Estimated by a model fitted to DFT

interface between AgMg (110) and rock salt-type CaO (001) by surrogate r2SCAN+rVV10 (remark: this method failed a lab check: a work of adhesion's change between two substrates) → work of interfacial separation per unit area 0.69 J/m2
cubic PbS (111) on a cubic PbSe (100) substrate by surrogate r2SCAN+rVV10 → interface separation energy 0.3 J/m2
monoclinic SrSiO3 (11-1) on a tetragonal K2PtCl4 (201) substrate by surrogate r2SCAN+rVV10 → interface separation energy 0.62 J/m2
body-centered cubic Nb (111) on a D8m W5Si3 (101) substrate by surrogate r2SCAN+rVV10 → interface separation energy 4.48 J/m2